Surrogate-model predictions

ZnSiAs$_2$(101) [I$\bar{4}$2d]/CdS(100) [F$\bar{4}$3m] interface; ML-estimated r2SCAN+rVV10; work of separation per unit area 0.8 J m⁻²
TaIr$_3$(110) [Pm$\bar{3}$m]/Sn(100) [I4$_1$/amd] interface; ML-estimated r2SCAN+rVV10; work of separation per unit area 3.74 J m⁻²
RbDyS$_2$(10$\bar{1}$4) [R$\bar{3}$m]/AgInSe$_2$(110) [I$\bar{4}$2d] interface; ML-estimated r2SCAN+rVV10; work of separation per unit area 0.58 J m⁻²
Fe(100) [Im$\bar{3}$m]/NdGa$_2$(10$\bar{1}$2) [P6/mmm] interface; ML-estimated r2SCAN+rVV10; work of separation per unit area 3.08 J m⁻²
BaCu$_2$S$_2$(001) [Pnma]/Al$_2$O$_3$(0001) [R$\bar{3}$c] interface; ML-estimated r2SCAN+rVV10; work of separation per unit area 1.31 J m⁻²
HfZrO$_4$(001) [P2$_1$] [ferroelectric hafnia (100)]/OsAl$_2$(001) [I4/mmm] interface; ML-estimated r2SCAN+rVV10; work of separation per unit area 2.24 J m⁻²
Au(110) [Fm$\bar{3}$m]/NbN(100) [Fm$\bar{3}$m] interface; ML-estimated r2SCAN+rVV10; work of separation per unit area 1.77 J m⁻²
Cr$_2$AlC(0001) [P6$_3$/mmc]/LaOF(101) [P4/nmm] interface; ML-estimated r2SCAN+rVV10 (remark: this method failed a lab check: work of separation); work of separation per unit area 1.08 J m⁻²
CaCrO$_4$(101) [I4$_1$/amd]/Ga$_2$O$_3$(10$\bar{1}$1) [R$\bar{3}$c] interface; ML-estimated r2SCAN+rVV10; work of separation per unit area 0.84 J m⁻²
Im-3m W(110) on Pm-3m LuMg(100); ML-estimated r2SCAN+rVV10; work of separation per unit area 3.52 J m⁻²
ScPd$_3$(110) [Pm$\bar{3}$m]/GaF$_3$(10$\bar{1}$4) [R$\bar{3}$c] interface; ML-estimated r2SCAN+rVV10 (remark: this method failed a lab check: work of separation); work of separation per unit area 1.56 J m⁻²
Pm-3m HfRu(110) on P-3m1 BaMg2As2(10-11); ML-estimated r2SCAN+rVV10 (remark: this method failed a lab check: work of separation); work of separation per unit area 1.44 J m⁻²